Properties predicted by machine learning for real and hypothetical materials.

| Formula | Theory | Remark | Reversible work per unit area to separate the interface into two free surfaces [J/m^2] |
|---|---|---|---|
| Pd(111) on a TaSi2(11−21) substrate | ML-r2SCAN+rVV10 | this method failed a lab check | 4.56 |
| Ir(001) on a HfSi2(111) substrate | ML-r2SCAN+rVV10 | this method failed a lab check | 5.05 |
| Al(001) on a polar orthorhombic hafnia-structured ZrO2(110) substrate | ML-r2SCAN+rVV10 | this method failed a lab check | 1.42 |
| CuAu(101) on a Ti-terminated Ti2AlC(0001) substrate | ML-r2SCAN+rVV10 | this method failed a lab check | 4.24 |
| Ni(001) on a BaO(001) substrate | ML-r2SCAN+rVV10 | this method failed a lab check | 1.18 |
| Ga(010) on a Li2O(110) substrate | ML-r2SCAN+rVV10 | this method failed a lab check | 0.95 |
| TiN(001) on a CaWO4(112) substrate | ML-r2SCAN+rVV10 | this method failed a lab check | 0.83 |
| Re(0001) on a Ca-terminated CaTiO3(010) substrate | ML-r2SCAN+rVV10 | this method failed a lab check | 1.19 |
| Fe(110) on V-ended V2AlC(0001) (211 MAX structure) | ML-r2SCAN+rVV10 | this method failed a lab check | 5.27 |
| Ag(001) on a MoO3(100) substrate | ML-r2SCAN+rVV10 | this method failed a lab check | 0.79 |
| CuZn(110) on a graphite-structured C(0001) substrate | ML-r2SCAN+rVV10 | this method failed a lab check | 0.38 |
| TiN(001) on a Mg2SiO4(100) substrate | ML-r2SCAN+rVV10 | this method failed a lab check | 1.13 |